Surrogate-model predictions

Calculations on TaMoN(001) [P4/nmm] deposited on CrSb(10-10) [P63/mmc] with ML-r²SCAN+rVV10 yield a W_sep of 0.85 J/m².
Calculations on PtGe2(101) [Pnnm] deposited on GeTe(110) [Fm-3m] with ML-r²SCAN+rVV10 (remark: this method failed a lab check: work of separation) yield a W_sep of 1.12 J/m².